NaVS2Br2 in P21, Sc on Na's site | ML-DFT-HSE06 (remark: further charges may be stable) | (0/+) level relative to the valence band maximum: 1.46 eV
Cu(111) in contact with GaPO4(01−12) (berlinite type) | ML-r²SCAN+rVV10 with HSE06 band edges | n-type SBH: 2.51 eV
Ag6CaSr2 in Pmmm, no. 47 | ML-DFT-r2SCAN | estimated electronic band gap: 0.00 eV
interface of β-Al1.25Ga0.75O3 with β-Al1.5In0.5O3, coherently strained to (001)-oriented β-Al0.5In0.5GaO3 | an ML model of a dielectric-dependent hybrid + SOC (remark: this method failed a lab check) | hole barrier from β-Al1.25Ga0.75O3 into β-Al1.5In0.5O3: 0.13 eV
amorphous Co-Ge-Sb-Ag (15 at.% Ge, 14 at.% Sb and 12 at.% Ag, balance Co) | ML-r²SCAN with HSE06's shift (remark: a learned potential made the glass; this method failed a lab check) | estimated Tauc gap: 2.27 eV
Al3GaN4 in Pm, no. 6 | ML-DFT-HSE06 | high-frequency dielectric constant: 4.39
AlAs(111)A with a 4H SiC(10-10) overlayer | ML-r²SCAN+rVV10 with HSE06 band edges | hole barrier from SiC into AlAs: -0.52 eV
Nb3Au contact on α-Ga2O3(11-20) | ML-r²SCAN with HSE06 band edges (remark: this method failed a lab check) | n-type SBH: 0.40 eV
RbBa2Au5 in Cmcm, (150) surface | ML-DFT-r2SCAN | work function Φ: 2.50 eV
amorphous lead yttrium silicon oxide (Y/(Pb+Y+Si) = 0.33, Si/(Pb+Y+Si) = 0.27) | ML-DFT-r2SCAN (remark: a learned potential made the glass) | static dielectric constant ε0: 15.9
C3H5NO in P21/c | ML-DFT-r2SCAN | conduction-band effective mass: 3.9 m₀
KWO6P in P2_1/c, no. 14 | ML-DFT-r2SCAN (remark: without LO-TO splitting) | highest Γ-point phonon frequency: 1187 cm-1
ZnCdS2 in I-42d, no. 122 | ML-DFT-r2SCAN | estimated electronic band gap: 2.00 eV
Nb(110) contact to ML PdS2 | ML-r²SCAN+rVV10 with HSE06 band edges (remark: this method failed a lab check) | n-type SBH: 1.27 eV
Fm-3m NaBr(110) on Fd-3m Si(110), fit 3 | ML-r²SCAN+rVV10 with HSE06 band edges | hole barrier from NaBr into Si: -3.26 eV
Zr(0001) contact to ML InSe | ML-r²SCAN+rVV10 with HSE06 band edges (remark: this method failed a lab check) | n-type SBH: 0.98 eV